Estimates, from a fitted model

Columns: ML-estimated characteristic Debye temperature [K]; ML-estimated melting point [K]; ML-estimated Young modulus [GPa]; ML-estimated highest optical mode frequency [cm⁻¹]
Fe0.1Co0.9As2 | 446 1300 222 336
La3Ga4Pd4 | 213 1300 78 202
CaMgCr4 | 372 1300 103 326
YMg4Li0.3Cu0.7 | 347 910 65 304
Al3B8Mo17Re4 | 473 2300 367 597
Hf8Ga41 [R-3] | 288 940 124 250
PdB5 | 743 1800 329 1046
ZrCoGe | 407 1900 226 300